# Values estimated by a neural network for known or invented materials

ML-r2SCAN with HSE06's shift run on a-Ni-Se-Ge (45 at.% Se and 6 at.% Ge, balance Ni) (remark: a learned potential made the glass; this method failed a lab check) finished: estimated band gap energy by the Tauc method = 2.0 eV
ML-r2SCAN with HSE06's shift run on a-Te-In-Ge (11 at.% In and 3 at.% Ge, balance Te) (remark: a learned potential made the glass; this method failed a lab check) finished: estimated band gap energy by the Tauc method = 0.6 eV
ML-r2SCAN with HSE06's shift run on amorphous Si70B30 oxynitride with 72% N (remark: a learned potential made the glass; this method failed a lab check) finished: estimated band gap energy by the Tauc method = 4.6 eV
ML-r2SCAN with HSE06's shift run on amorphous silicon gallium phosphorus oxide (Si0.54Ga0.25P0.21O1.98) (remark: a learned potential made the glass; this method failed a lab check) finished: estimated band gap energy by the Tauc method = 5.7 eV
ML-r2SCAN with HSE06's shift run on amorphous Al53Si24Sr23 oxide (remark: a learned potential made the glass; this method failed a lab check) finished: estimated band gap energy by the Tauc method = 5.8 eV
ML-r2SCAN with HSE06's shift run on a-Se-Sb-Ge (37 at.% Sb and 14 at.% Ge, balance Se) (remark: a learned potential made the glass; this method failed a lab check) finished: estimated band gap energy by the Tauc method = 0.9 eV
ML-r2SCAN with HSE06's shift run on amorphous zirconium aluminum oxide (Zr0.69Al0.31O1.845) (remark: a learned potential made the glass; this method failed a lab check) finished: estimated band gap energy by the Tauc method = 5.2 eV
ML-r2SCAN with HSE06's shift run on amorphous aluminum zirconium lanthanum oxide (Al0.61Zr0.22La0.17O1.61) (remark: a learned potential made the glass; this method failed a lab check) finished: estimated band gap energy by the Tauc method = 5.7 eV
ML-r2SCAN with HSE06's shift run on amorphous Y59Cu41 oxynitride with 24% N (remark: a learned potential made the glass; this method failed a lab check) finished: estimated band gap energy by the Tauc method = 3.2 eV
ML-r2SCAN with HSE06's shift run on amorphous aluminum niobium lutetium oxide (Al0.6Nb0.2Lu0.2O1.7) (remark: a learned potential made the glass; this method failed a lab check) finished: estimated band gap energy by the Tauc method = 4.5 eV
ML-r2SCAN with HSE06's shift run on amorphous Si40Ca36Al24 oxynitride with 30% N (remark: a learned potential made the glass; this method failed a lab check) finished: estimated band gap energy by the Tauc method = 5.0 eV
ML-r2SCAN with HSE06's shift run on amorphous In28Sb5Te25Si42 (remark: a learned potential made the glass; this method failed a lab check) finished: estimated band gap energy by the Tauc method = 0.6 eV
ML-r2SCAN with HSE06's shift run on a-Sb-Ga-Nb (25 at.% Ga and 18 at.% Nb, balance Sb) (remark: a learned potential made the glass; this method failed a lab check) finished: estimated band gap energy by the Tauc method = 1.0 eV
ML-r2SCAN with HSE06's shift run on amorphous aluminum lithium silicon oxide (Al0.67Li0.21Si0.12O1.35) (remark: a learned potential made the glass; this method failed a lab check) finished: estimated band gap energy by the Tauc method = 5.8 eV
ML-r2SCAN with HSE06's shift run on amorphous tantalum hafnium zirconium oxide (Ta0.66Hf0.24Zr0.1O2.33) (remark: a learned potential made the glass; this method failed a lab check) finished: estimated band gap energy by the Tauc method = 4.7 eV
ML-r2SCAN with HSE06's shift run on a-Hf-Y-Ti-O (cation ratio Hf:Y:Ti = 76:13:11) (remark: a learned potential made the glass; this method failed a lab check) finished: estimated band gap energy by the Tauc method = 4.4 eV